Machine-learning estimates, not calculations

| formula | case | theory | remark | transition level above valence band (+2/+1) [eV] |
|---|---|---|---|---|
| diamond (C) | carbon self-interstitial adjacent to chromium in an interstitial position | surrogate hybrid DFT (HSE06) | shallow levels aren't counted | 0.77 |